Estimated by a model fitted to DFT

Crystal; Space group; Case; Functional; Remark; Result
4H-carborundum; P63mc; Cl_C-Sc_Si associate; surrogate HSE06; shallow levels aren't counted; (2-/-) level relative to the valence band maximum 3.11 eV
m-hafnium dioxide; -; O_Hf-H_i associate; estimated HSE06; -; binding energy (isolated defects minus complex) for O_Hf^2- + H_i^+ → (O_Hf–H_i)^- 1.9 eV